Properties predicted by machine learning for known or invented materials (not simulated directly):

compound, space group, case, functional, remark, result
cobalt(0001) coating on Ta-terminated CuAl2-type ditantalum boride (001), -, -, ML-r²SCAN+rVV10, this method failed a lab check, interface separation energy 5.1 J/m2
Ra₂PtH₆, "Fm3̄m, No. 225", (110) facet, ML-r2SCAN meta-GGA, -, surface energy per unit area 0.4 J/m2
cubic cadmium selenide (110)/boron subarsenide (101̄1) junction, -, -, ML-r²SCAN+rVV10, this method failed a lab check, work of separation per unit area 1.6 J/m2
magnesium germanium phosphide (001)/strontium titanate (100) interface, -, -, ML-r²SCAN+rVV10 with HSE06 band edges, -, valence band lineup (MgGeP₂ measured from SrTiO₃) 2.6 eV
CuCd2GaTe4, I-42m, -, ML-r2SCAN meta-GGA, -, r2SCAN high-frequency relative permittivity 9
TbNiAl₄, "Cmcm, No. 63", -, ML-r2SCAN meta-GGA, -, resistivity ρ at 300 K 19 μΩ·cm
Al₂Co₄HgIr₂Se₁₂, "Fd3̄m, No. 227", -, ML-r2SCAN meta-GGA, -, average electron effective mass 0.8 mₑ
"Cmcm HfGe2(021) on Fm-3m Pd(110), fit 4", -, -, ML-r²SCAN+rVV10, this method failed a lab check, work of separation per unit area 3.9 J/m2
Rh₄Pd₂Be₅, "Cmmm, No. 65", (100) facet, ML-r2SCAN meta-GGA, -, vacuum work function 4.7 eV
Sc₃SnS₂, "Immm, No. 71", -, ML-r2SCAN meta-GGA, -, E_f -1.6 eV atom⁻¹
MnP-type cobalt monoarsenide, -, -, ML-HSE06 hybrid DFT, -, predicted E_gap 0.0 eV
La₃Mg₃CuAu₂, "P6̄2m, No. 189", -, ML-r2SCAN meta-GGA, -, predicted E_gap 0.0 eV